# Values estimated by a neural network (not first-principles results)

| compound | space group | case | functional | remark | result |
|---|---|---|---|---|---|
| Y2Ni2InAl | Cm | - | ML-r²SCAN | - | estimated E$_g$ 0.00 eV |
| Sn$_3$SiO$_5$ | Cc | (31$\bar{1}$) slab, from the bulk band edges | ML-HSE06 | - | E$_{vac}$ − E$_{VBM}$ 5.37 eV |
| RaNdInO$_4$ | P2$_1$/c | - | ML-r²SCAN | - | effective hole mass 1.68 m_e |
| NbH14C15I3O6 | P1 | at 300 K | ML-r²SCAN+rVV10 | - | lattice thermal conductivity κ$_{pure}$ of isotopically pure material 1.13 W/mK |
| InAs/In$_{0.4375}$Al$_{0.125}$Ga$_{0.4375}$As$_{0.5}$P$_{0.5}$ interface on GaAs(001) | - | - | ML-HSE06 + SOC | this method failed a lab check | ΔE$_v$ (InAs relative to In$_{0.4375}$Al$_{0.125}$Ga$_{0.4375}$As$_{0.5}$P$_{0.5}$) 0.55 eV |
| IrV/a-HfO$_2$ interface | - | - | ML-r²SCAN | a learned potential made the glass | work of separation W$_{sep}$ without relaxation 3.16 J/m² |
| Ca$_4$Co$_3$Cu$_3$Mo$_2$ | F$\bar{4}$3m | (311) slab | ML-RPBE | - | E$_{ad}$ of O using RPBE -2.19 eV |
| SiO$_2$(101) [P4$_3$2$_1$2] with a Ni$_3$B(010) overlayer, lattice match 2 | - | - | ML-r²SCAN+rVV10 with HSE06 band edges | this method failed a lab check | n-type SBH 3.32 eV |